These calculated values have been blurred a little, so none is exact

crystal  symmetry  system  method  charge-state transition level (+/0) referenced to the VBM [eV]
h-BN  -  Si_B center  approximate HSE06  3.51
zinc-blende GaAs  F-43m  As on Ga's site  approximate HSE06  1.07